Estimates, from a fitted model

For each compound: ML-estimated band gap E_g [eV]; ML-estimated highest optical phonon frequency [cm⁻¹]; ML-estimated formation enthalpy [eV/atom]
InP0.87Sb0.13 = 1.04, 320, -0.31
Ca7TaHf2N9 = 2.35, 760, -1.5
GaSi = 0.79, 380, -0.01
Ga0.92In0.08P = 2.24, 380, -0.50
BrCdPSe3 = 2.40, 440, -0.48
ZnAgAs = 0.43, 200, -0.13
RbMnBiSeCl4 = 2.20, 270, -1.3
Ba5Re3ClO15 = 2.91, 980, -2.5
K0.04Rb0.96Br = 6.97, 100, -2.0
Gd3.22Y0.78S6 = 2.11, 340, -2.3
Br0.06Al0.94N = 5.68, 820, -1.6
Cr0.95Fe0.05Si2 = 0.41, 470, -0.29
Pna21 KSn0.8Ti0.2AsO5 = 3.56, 970, -2.0
NbK0.08Cu0.92O3 = 1.96, 860, -2.2
K3Nb2Ag3S8 = 2.34, 430, -1.0
Na2Cd5GeTe3Se5 = 1.70, 270, -0.67
tetragonal Sr2CuSe2Cl2 (I4/mmm, tetragonal) = 1.34, 260, -1.9
Cu0.95Ag0.05FeS2 = 0.51, 360, -0.50
Cu3(SBr)2 = 1.38, 370, -0.38
Ta3Bi4BrO15 = 3.25, 870, -2.0
CdC2S2Sb0.2N1.8 = 3.62, 1900, 0.10
CaTe2PbO6 = 3.57, 740, -1.7
SiNF = 6.93, 1000, -2.2
LiGa1.88In0.12AgSe4 = 2.22, 350, -0.77